VSi₂/AlGaAs₂(110) Schottky junction
functional: ML-r²SCAN with HSE06 band edges
remark: this method failed a lab check
n-type Schottky barrier height: 0.9 eV

Ho/AlN(0001) Schottky junction
functional: ML-r²SCAN with HSE06 band edges
remark: this method failed a lab check; 4f levels left out
n-type Schottky barrier height: 2.1 eV

YAg on In2AsP(001)
functional: ML-r²SCAN with HSE06 band edges
remark: this method failed a lab check
n-type Schottky barrier height: -0.3 eV

TiNi₂Ga/H-terminated diamond(100) Schottky junction
functional: ML-r²SCAN with HSE06 band edges
remark: this method failed a lab check
n-type Schottky barrier height: 4.9 eV

Ca/6H-SiC(0001) Schottky junction
functional: ML-r²SCAN with HSE06 band edges
remark: this method failed a lab check
n-type Schottky barrier height: 1.0 eV

ZrIr3 on 6H-SiC(0001)
functional: ML-r²SCAN with HSE06 band edges
remark: this method failed a lab check
n-type Schottky barrier height: 1.2 eV

Zr/N-terminated diamond(100) Schottky junction
functional: ML-r²SCAN with HSE06 band edges
remark: this method failed a lab check
n-type Schottky barrier height: 3.7 eV

PtPb₄/Ge(100) Schottky junction
functional: ML-r²SCAN with HSE06 band edges
remark: this method failed a lab check
n-type Schottky barrier height: 0.7 eV

Pt7Cu on GaAs(001)
functional: ML-r²SCAN with HSE06 band edges
remark: this method failed a lab check
n-type Schottky barrier height: 0.7 eV

Ni₂Ga₃/N-terminated diamond(110) Schottky junction
functional: ML-r²SCAN with HSE06 band edges
remark: this method failed a lab check
n-type Schottky barrier height: 2.3 eV

YB₂/c-BN(110) Schottky junction
functional: ML-r²SCAN with HSE06 band edges
remark: this method failed a lab check
n-type Schottky barrier height: 2.5 eV

ScNiSi/AlN(10-10) Schottky junction
functional: ML-r²SCAN with HSE06 band edges
remark: this method failed a lab check
n-type Schottky barrier height: 2.7 eV

TiRe/c-BN(110) Schottky junction
functional: ML-r²SCAN with HSE06 band edges
remark: this method failed a lab check
n-type Schottky barrier height: 3.3 eV

PtGe/c-BN(110) Schottky junction
functional: ML-r²SCAN with HSE06 band edges
remark: this method failed a lab check
n-type Schottky barrier height: 2.7 eV

Pt₃Ga/AlGaN₂(000-1) Schottky junction
functional: ML-r²SCAN with HSE06 band edges
remark: this method failed a lab check
n-type Schottky barrier height: 2.5 eV

Rh₂Sb/AlGaSb₂(001) Schottky junction
functional: ML-r²SCAN with HSE06 band edges
remark: this method failed a lab check
n-type Schottky barrier height: 0.5 eV

HfNi₂Si₂/ZnO(10-10) Schottky junction
functional: ML-r²SCAN with HSE06 band edges
remark: this method failed a lab check
n-type Schottky barrier height: -0.3 eV

Ti₅Sn₃/AlGaN₂(10-10) Schottky junction
functional: ML-r²SCAN with HSE06 band edges
remark: this method failed a lab check
n-type Schottky barrier height: 1.4 eV

MoNi₄/InGaP₂(001) Schottky junction
functional: ML-r²SCAN with HSE06 band edges
remark: this method failed a lab check
n-type Schottky barrier height: 0.9 eV

RhSi/InGaP₂(110) Schottky junction
functional: ML-r²SCAN with HSE06 band edges
remark: this method failed a lab check
n-type Schottky barrier height: 0.9 eV

TaPd3 on GaN(000-1)
functional: ML-r²SCAN with HSE06 band edges
remark: this method failed a lab check
n-type Schottky barrier height: 1.2 eV

Hf₄CuSi₄/ZnO(000-1) Schottky junction
functional: ML-r²SCAN with HSE06 band edges
remark: this method failed a lab check
n-type Schottky barrier height: 0.1 eV

PdPb₂/AlN(0001) Schottky junction
functional: ML-r²SCAN with HSE06 band edges
remark: this method failed a lab check
n-type Schottky barrier height: 2.3 eV

ScGa/F-terminated diamond(100) Schottky junction
functional: ML-r²SCAN with HSE06 band edges
remark: this method failed a lab check
n-type Schottky barrier height: 0.4 eV